Surrogate-model predictions

Formula & Functional & Remark & Work of separation [J/m²] \\
\hline
F-43m AlP(100) on P-4m2 InGaP2(112) [zincblende (110)] & surrogate r2SCAN+rVV10 & - & 1.49 \\
Pnnm CuSe2(010) on Pm-3m VTc(110) & surrogate r2SCAN+rVV10 & - & 3.05 \\
Tc(10$\bar{1}$0)/TiH$_2$(101) junction & surrogate r2SCAN+rVV10 & - & 3.64 \\
I4/mcm Cr5B3(112) on Pmn21 Cu2CdSiS4(010) & surrogate r2SCAN+rVV10 & this method failed a lab check: work of separation & 2.2 \\